Output of a DFT surrogate for real and hypothetical materials (not calculations):

ML-r²SCAN run on Zr3Al3C (Fd-3m), (100) surface finished: E_surf = 1.96 J m⁻²
ML-HSE06 + spin-orbit coupling run on Al0.0625Ga0.9375P/Ge on Ge(001) (remark: this method failed a lab check) finished: conduction band offset of Ge with respect to Al0.0625Ga0.9375P = 0.11 eV
ML-r²SCAN run on PtSr on amorphous HfO2 with 7 O/nm² between them (remark: a learned potential made the glass) finished: unrelaxed W_ad = 2.86 J m⁻²
ML-r²SCAN+rVV10 with HSE06 band edges run on Sr3Al2As4 (C2/c), La incorporated on the Sr sublattice (LaSr), under the most favorable growth conditions for the defect (remark: further charges may be stable) finished: energy of defect formation with the Fermi level at the gap centre = 0.48 eV
ML-r²SCAN run on LaTh2Ti9As2C8 (C2/m), (100) surface finished: E_surf = 1.27 J m⁻²
ML-r²SCAN+rVV10 run on AlB2-type YbSi2 (11-21)/body-centered cubic Li (110) (remark: this method failed a lab check) finished: work of separation W_sep = 1.55 J m⁻²
ML-r²SCAN run on Ti2Co2SnSe (P-4m2) finished: compression modulus = 155 GPa
ML-r²SCAN+U run on Tl3NiN4O16 (Pbca) finished: hole effective mass m_h* = 6.1 m_e
ML-r²SCAN+rVV10 run on cubic AuZn (110)/cubic Ge (110) (remark: this method failed a lab check) finished: work of separation W_sep = 1.91 J m⁻²
an ML model of the study of a defect (r²SCAN+rVV10, against HSE06's band edges) run on Cs2MgCd2Te4 (Ibam), Ce incorporated on the Cd sublattice (CeCd) (remark: further charges may be stable) finished: defect formation energy at mid-gap under the most favorable growth conditions = 1.10 eV
ML-HSE06 + spin-orbit coupling run on GaAs0.875P0.125/In0.3125Al0.6875As0.875Sb0.125 heterostructure, strained to AlAs0.625Sb0.375 (110) (remark: this method failed a lab check) finished: valence band offset of GaAs0.875P0.125 with respect to In0.3125Al0.6875As0.875Sb0.125 = 0.25 eV
ML-r²SCAN run on amorphous SiO2/HfO2 interface modified by an oxide layer of 50 at.% Ra and 50 at.% Ga on a cation basis (remark: a learned potential made the glass; this method failed a lab check; the HfO2 is largely crystalline) finished: threshold voltage shift = -0.667 V